Surrogate-model predictions

Calculations on As in place of one O atom paired with an O_i interstitial in monoclinic HfO2 with surrogate HSE06 yield a defect-pair binding energy for As_O(+5) + O_i(0) → As_O–O_i(+5) of 3.38 eV.

With ML-HSE06, we obtain for Sn substituting for Zr next to a W atom occupying a Zr site in m-ZrO2 a binding energy (positive if they attract) (Sn_Zr(-2) + W_Zr(-1) → Sn_Zr–W_Zr(-3)) of -0.25 eV.

With ML-HSE06, we obtain for the Se_O-Na_i complex in anatase TiO2 a binding energy (Fermi level at mid-gap) of -0.07 eV.

With estimated HSE06, we obtain for the 1NN complex of Mg occupying one Ga site with the Ga vacancy in zinc-blende GaP a binding energy (positive if they attract) (Mg_Ga(-1) + v_Ga(0) + h⁺ → Mg_Ga–v_Ga(0)) of 1.03 eV.

Calculations on P on C's site next to interstitial F in 3C-SiC (F-43m) with ML-predicted HSE06 yield an equilibrium binding energy at the conduction band's bottom of 0.65 eV.

Calculations on N on O's site next to S on O's site in hexagonal GeO2 with ML-estimated HSE06 yield a binding energy (positive if they attract) (N_O(0) + S_O(0) → N_O–S_O(0)) of 0.39 eV.

With ML-predicted HSE06, we obtain for the Nb_W-Re_W pair in 2H-WSe2 a binding energy (positive if they attract) (between neutral defects) of 1.45 eV.

With estimated HSE06, we obtain for Cl on O's site next to interstitial O in wurtzite ZnO a binding energy with the Fermi level at mid-gap of -0.12 eV.

With surrogate HSE06, we obtain for a beryllium atom occupying a magnesium site paired with substitutional iron on the magnesium sublattice in rock-salt MgO a binding energy (Fermi level at the conduction band's bottom) of 0.41 eV.

Calculations on Li on the Al sublattice adjacent to the Mn_Al substitutional defect in wurtzite AlN (P63mc) with ML-predicted HSE06 yield a binding energy in the neutral charge state of 1.6 eV.

With ML-predicted HSE06, we obtain for Mg substituting for La immediately neighbouring the C-on-O substitution in hexagonal La2O3 a Fermi-level-dependent binding energy at the conduction band's bottom of -0.14 eV.

With estimated HSE06, we obtain for the Pt_Si-Sr_Si pair in diamond cubic Si (Fd-3m) an energy released by the reaction Pt_Si(0) + Sr_Si(+1) → Pt_Si–Sr_Si(+1) of 1.65 eV.

Calculations on germanium replacing an indium atom paired with oxygen substituting for indium in crystalline InGaZnO4, with Ga and Zn ordered in rows with ML-estimated HSE06 yield an energy released by the reaction Ge_In(+1) + O_In(+2) → Ge_In–O_In(+3) of -0.17 eV.

Calculations on substitutional Zr on the Si sublattice beside Ga at a Si site in beta-Si3N4 with ML-estimated HSE06 yield a complex binding energy for total charge -1 of -0.03 eV.

Calculations on O on the S sublattice in the first coordination shell of the Fe interstitial in 2H-WS2 (P63/mmc) with surrogate HSE06 yield a binding energy (positive if they attract) (O_S(0) + Fe_i(+2) → O_S–Fe_i(+2)) of 0.07 eV.

Calculations on the Sc_Ge-N_i complex in SiGe, ordered as zinc blende (the real alloy is random) with ML-estimated HSE06 yield a complex binding energy for total charge 0 of 0.99 eV.

Calculations on the In_Ga substitutional defect immediately neighbouring substitutional Li on the Ga site in β-Ga2O3 (C2/m) with surrogate HSE06 yield a pair binding energy at total charge -1 of 0.06 eV.

With ML-estimated HSE06, we obtain for the nearest-neighbour configuration of one W atom in place of a host Sc atom and the Mg_Sc substitutional defect in cubic Sc2O3 a binding energy in the neutral charge state of 4.33 eV.

Calculations on the C monovacancy directly beside the Zn_C substitutional defect in diamond (C) with surrogate HSE06 yield a binding energy at E_F = mid-gap of 7.28 eV.

With ML-estimated HSE06, we obtain for Sc substituting for Hf beside La replacing a Hf atom in hafnon, HfSiO4 a binding energy associated with La_Hf(-1) + Sc_Hf(-1) → La_Hf–Sc_Hf(-2) of -0.28 eV.

With surrogate HSE06, we obtain for Na on the Mo sublattice next to Fe at an interstitial site in bulk 2H-MoS2 a binding energy (positive if they attract) (between neutral defects) of 3.25 eV.

Calculations on a complex of one Cu atom in place of a host Y atom and an extra Mn atom between lattice sites at nearest-neighbour separation in bixbyite Y2O3 with estimated HSE06 yield a binding energy (positive if they attract) (Fermi level at the conduction band's bottom) of 0.47 eV.

With surrogate HSE06, we obtain for F on O's site next to interstitial N in cubic In2O3 a binding energy with pair and constituents neutral of 1.25 eV.

With estimated HSE06, we obtain for interstitial Be and the Fe_i defect side by side in α-quartz SiO2 a neutral binding energy of 0.6 eV.

With estimated HSE06, we obtain for Ti on B's site next to interstitial Li in cubic BAs (F-43m) a binding energy evaluated at mid-gap of 0.26 eV.

Calculations on a nearest-neighbor pair of a Ca_Si substitution and C on the O site in zircon-type ZrSiO4 with surrogate HSE06 yield an energy lowering upon pairing, C_O(0) + Ca_Si(-2) → C_O–Ca_Si(-2) of 0.45 eV.

Calculations on the As_N substitutional defect as a nearest neighbour of an interstitial Cu atom in alpha-GaN with ML-predicted HSE06 yield a binding energy (positive if they attract) (As_N(0) + Cu_i(+2) → As_N–Cu_i(+2)) of 0.38 eV.

With surrogate HSE06, we obtain for Re on Ga's site next to Zn on Ga's site in zinc-blende GaAs (F-43m) a charge-conserving binding energy for Re_Ga(+2) + Zn_Ga(-1) → Re_Ga–Zn_Ga(+1) of 0.54 eV.

Calculations on La in place of one Al atom beside Br at an O site in α-Al2O3 with estimated HSE06 yield a charge-conserving binding energy for Br_O(-1) + La_Al(0) → Br_O–La_Al(-1) of 0.91 eV.

With estimated HSE06, we obtain for I on O's site next to K on Zr's site in Hf0.5Zr0.5O2 in hafnia's polar orthorhombic form, with Hf and Zr in alternate (001) planes an energy gain upon I_O(-1) + K_Zr(-3) → I_O–K_Zr(-4) of 0.57 eV.

With estimated HSE06, we obtain for a F_i interstitial beside Be substituting for Ga in CuAu-I ordered InGaAs2 (P-4m2) (an ordered alloy) a binding energy (positive if they attract) (between neutral defects) of 0.9 eV.

With surrogate HSE06, we obtain for Zr on the Ti sublattice with one S atom in place of a host O atom as its nearest neighbour in antiferrodistortive SrTiO3 an equilibrium binding energy at the conduction band's bottom of -0.26 eV.